crystal & theory & remark & result \\
\hline
interface of SiGe (18.75% Ge) with Si0.71875Ge0.1875Sn0.09375, coherently strained to (110)-oriented Ge & ML-HSE06 + SOC & this method failed a lab check & CBM of Si0.71875Ge0.1875Sn0.09375 relative to Si0.8125Ge0.1875 0.11 eV \\
In0.5625Ga0.4375As/Hg0.375Zn0.625S on Ge(110) & ML-HSE06 + SOC & this method failed a lab check & CBM of Hg0.375Zn0.625S relative to In0.5625Ga0.4375As -0.22 eV \\